Rough figures, taken from calculations and perturbed at random

{"compound": "wurtzite AlN", "system": "C_N substitutional defect adjacent to the H_i defect", "method": "approximate HSE06", "binding energy, neutral complex from neutral partners [eV]": 4.25}
{"compound": "InGaZnO4", "space_group": "P2/m", "system": "Al on the Zn site next to Sn in place of one Ga atom, an ordered alloy", "method": "approximate HSE06", "complex binding energy with E_F at mid-gap [eV]": -0.2}
{"compound": "monoclinic HfO2", "space_group": "P21/c", "system": "aluminum on the hafnium site paired with a Cu_i interstitial", "method": "approximate HSE06", "binding energy (positive if they attract) (Al_Hf(0) + Cu_i(+2) → Al_Hf–Cu_i(+2)) [eV]": 1.56}
{"compound": "wurtzite GaN", "space_group": "P63mc", "system": "nearest-neighbour configuration of the F-on-N substitution and C at a site normally held by N", "method": "approximate HSE06", "binding energy of the complex formed via C_N(-1) + F_N(+2) → C_N–F_N(+1) [eV]": 1.14}